crystal	theory	remark	result
non-crystalline Ga21Te79	ML-r²SCAN+D3	a learned potential made the glass	predicted electronic gap not counting tail states 0.94 eV
non-crystalline 74.2SiO2–25.8La2O3 (mol%)	ML-HSE	a learned potential made the glass	predicted bandgap with tail states 5.79 eV
non-crystalline Sb36Si9Se55	ML-HSE	a learned potential made the glass	predicted electronic gap not counting tail states 1.94 eV
non-crystalline Ge17Si12Sb2Te55S14	ML-HSE	a learned potential made the glass	predicted electronic gap not counting tail states 1.54 eV
non-crystalline La0.65Si0.3Ti0.05O0.891N0.523	ML-r²SCAN	a learned potential made the glass	predicted bandgap with tail states 2.75 eV
non-crystalline 30.7Sc2O3–26.8La2O3–42.5SiO2 (mol%)	ML-r²SCAN	a learned potential made the glass	predicted bandgap with tail states 4.30 eV
non-crystalline Si0.58Sc0.32Ta0.1O1.172N0.479	ML-HSE	a learned potential made the glass	predicted bandgap with tail states 4.08 eV
non-crystalline Ga14Se44Te42	ML-r²SCAN+D3	a learned potential made the glass	predicted electronic gap not counting tail states 1.01 eV
non-crystalline As23Sb24Si9S38Te6	ML-HSE	a learned potential made the glass	predicted electronic gap not counting tail states 1.97 eV
amorphous As74Y26 oxynitride with 40% N	ML-HSE	a learned potential made the glass	predicted bandgap with tail states 3.45 eV
amorphous Se83La8Ta9 oxide	ML-r²SCAN	a learned potential made the glass	predicted bandgap with tail states 3.09 eV
amorphous Si60Mg32Ta8 oxide	ML-r²SCAN	a learned potential made the glass	predicted bandgap with tail states 4.17 eV
non-crystalline Si0.76Al0.15Ti0.09O1.473N0.302	ML-r²SCAN	a learned potential made the glass	predicted bandgap with tail states 2.39 eV
amorphous Si15Ge14Sb10Te35S26	ML-HSE	a learned potential made the glass	predicted electronic gap not counting tail states 1.85 eV
amorphous Al50As40La10 oxynitride with 12% N	ML-HSE	a learned potential made the glass	predicted bandgap with tail states 4.24 eV
non-crystalline Ge31Te41Se28	ML-r²SCAN+D3	a learned potential made the glass	predicted electronic gap not counting tail states 1.11 eV